Estimated by a model fitted to DFT

According to estimated r²SCAN+rVV10, Pnma NiSi(001) on P-3m1 PdTe2(0001) has a work of separation of 1.42 J/m². According to estimated r²SCAN+rVV10, D03 LaMg3 (100) grown on orthorhombic RuP2 (101) (remark: this method failed a lab check: work of separation) has a work of separation of 2.72 J/m². According to estimated r²SCAN+rVV10, P63/mmc Os(0001) on R-3m RbTbSe2(10-14) (remark: this method failed a lab check: work of separation) has a work of separation of 1.33 J/m². At the estimated r²SCAN+rVV10 level, orthorhombic CaTiO3 (010) grown on orthorhombic Y3TaO7 (010) shows a work of separation of 1.37 J/m². According to estimated r²SCAN+rVV10, WC-type ZrTe (11-20) grown on orthorhombic CrB (111) has a work of separation of 2.29 J/m². According to estimated r²SCAN+rVV10, bcc Nb (110) grown on hexagonal ZrB2 (11-20) has a work of separation of 4.56 J/m². At the estimated r²SCAN+rVV10 level, anti-ThCr2Si2-type Gd2BiO2 (103) grown on tetragonal Sn (110) shows a work of separation of 0.75 J/m². At the estimated r²SCAN+rVV10 level, TiSi2 (010) [Cmcm] grown on hexagonal Hf (10-10) shows a work of separation of 4.41 J/m². According to estimated r²SCAN+rVV10, L12 NbRh3 (111) grown on fcc Rh (110) has a work of separation of 4.53 J/m². According to estimated r²SCAN+rVV10, Pnma Ir3Si4(100) on P63mc GaN(11-20) (remark: this method failed a lab check: work of separation) has a work of separation of 2.76 J/m². At the estimated r²SCAN+rVV10 level, Fm-3m HgF2(110) on Fm-3m K2PtCl6(110) shows a work of separation of 0.23 J/m². According to estimated r²SCAN+rVV10, Immm Na2PtO2(010) on P42/mnm MnF2(101) has a work of separation of 0.96 J/m². At the estimated r²SCAN+rVV10 level, C15 NdPt2 (100) grown on orthorhombic Ru5Si3 (110) shows a work of separation of 3.7 J/m². At the estimated r²SCAN+rVV10 level, delafossite PtCoO2 (0001) grown on cubic Nb3Al2C (100) shows a work of separation of 5.99 J/m². According to estimated r²SCAN+rVV10, cubic MgPd (110) grown on orthorhombic CrB (111) has a work of separation of 2.76 J/m². At the estimated r²SCAN+rVV10 level, L12 ThRh3 (110) grown on cubic GaAs (110) (remark: this method failed a lab check: work of separation) shows a work of separation of 3.35 J/m². At the estimated r²SCAN+rVV10 level, P63/mmc TaS2(0001) on P42/mnm CoGa3(111) shows a work of separation of 1.21 J/m². At the estimated r²SCAN+rVV10 level, I4/mmm Pr2O2Te(101) on R-3m RbErS2(0001) shows a work of separation of 0.9 J/m². At the estimated r²SCAN+rVV10 level, Heusler Co2MnSn (100) grown on cubic ScPt (110) shows a work of separation of 3.56 J/m². At the estimated r²SCAN+rVV10 level, tetragonal Hf2Si (211) grown on hexagonal Hf (10-10) shows a work of separation of 3.74 J/m². At the estimated r²SCAN+rVV10 level, orthorhombic Sr2Nb2O7 (010) grown on tetragonal CdSiAs2 (101) shows a work of separation of 0.41 J/m². At the estimated r²SCAN+rVV10 level, tetragonal Hf5Te4 (110) grown on tetragonal Zr5Te4 (110) shows a work of separation of 1.36 J/m². According to estimated r²SCAN+rVV10, a Be (0001) coating on niobium monoxide-type NbO (110) (remark: this method has passed no lab check, and failed one on pairs that react) has a work of separation of 2.89 J/m². According to estimated r²SCAN+rVV10, Cmcm TaB(111) on P63/m Nb3Te4(10-10) has a work of separation of 2.05 J/m². According to estimated r²SCAN+rVV10, cubic RhSi (110) grown on tetragonal TaP (103) has a work of separation of 2.08 J/m². According to estimated r²SCAN+rVV10, fcc Al (100) grown on orthorhombic Ca2SnO4 (010) (remark: this method failed a lab check: work of separation) has a work of separation of 2.24 J/m². According to estimated r²SCAN+rVV10, body-centered tetragonal In (101) grown on hexagonal Co (10-11) has a work of separation of 2.46 J/m². According to estimated r²SCAN+rVV10, fcc Pt (100) grown on cubic YB6 (110) has a work of separation of 4.35 J/m². According to estimated r²SCAN+rVV10, Fm-3m LaTe(100) on R3c ZnSnO3(11-20) (remark: this method failed a lab check: work of separation) has a work of separation of 2.5 J/m². According to estimated r²SCAN+rVV10, bcc Cr (110) grown on orthorhombic K2S3 (100) (remark: this method failed a lab check: work of separation) has a work of separation of 2.64 J/m². According to estimated r²SCAN+rVV10, Cu(001) on NiSi(210) (MnP structure) (remark: this method has passed no lab check, and failed one on pairs that react) has a work of separation of 3.04 J/m². According to estimated r²SCAN+rVV10, cubic SrS (100) grown on monoclinic Zn2V2O7 (110) has a work of separation of 0.72 J/m².